Machine-learning estimates, not calculations

At the estimated r2SCAN+rVV10 level, Pm-3m ThRh3(100) on Im-3m Ta(100) shows a work of separation of 6.16 J/m².

At the estimated r2SCAN+rVV10 level, cubic YN(100) covered by cubic spinel ZnAl2S4(100) shows a work of separation of 0.79 J/m².

At the estimated r2SCAN+rVV10 level, rhombohedral Pt2Te3(0001) covered by cubic YZn(100) shows a work of separation of 2.1 J/m².

At the estimated r2SCAN+rVV10 level, spinel ZnCr2O4(100) covered by rhombohedral NiS(11-20) (remark: this method failed a lab check: work of separation) shows a work of separation of 1.31 J/m².

According to estimated r2SCAN+rVV10, fcc Cu(100) covered by tetragonal Nb4N5(100) has a work of separation of 2.03 J/m².

According to estimated r2SCAN+rVV10, hexagonal Tm(0001) covered by orthorhombic PtGe(001) has a work of separation of 3.84 J/m².

According to estimated r2SCAN+rVV10, orthorhombic Sr3As4(010) covered by TiSi2(111) (Fddd) (remark: this method failed a lab check: work of separation) has a work of separation of 1.12 J/m².

According to estimated r2SCAN+rVV10, trigonal La2O3(01-11) covered by rhombohedral RbSmO2(0001) has a work of separation of 0.2 J/m².

According to estimated r2SCAN+rVV10, monoclinic TiO(001) covered by tetragonal Mn2Au(110) has a work of separation of 2.17 J/m².

At the estimated r2SCAN+rVV10 level, a Ce(001)/CoSi2(111) stack (remark: this method has passed no lab check, and failed one on pairs that react) shows a work of separation of 3.7 J/m².

At the estimated r2SCAN+rVV10 level, Pnma Ir3Si4(100) on I4/mmm Y2BiO2(001) shows a work of separation of 2.96 J/m².

At the estimated r2SCAN+rVV10 level, β-Mn-type Mo3Al2C(100) covered by monoclinic TaS3(10-2) shows a work of separation of 1.65 J/m².

According to estimated r2SCAN+rVV10, trigonal SnS2(0001) covered by tetragonal SnO2(101) has a work of separation of 0.25 J/m².

According to estimated r2SCAN+rVV10, eulytine-type Bi4Ge3O12(110) covered by rhombohedral NdAlO3(10-14) has a work of separation of 1.48 J/m².

According to estimated r2SCAN+rVV10, cubic Yb(111) covered by orthorhombic CaAg(001) has a work of separation of 1.47 J/m².

According to estimated r2SCAN+rVV10, monoclinic SrAl4O7(100) covered by ilmenite-type CaSnO3(01-12) has a work of separation of 1.05 J/m².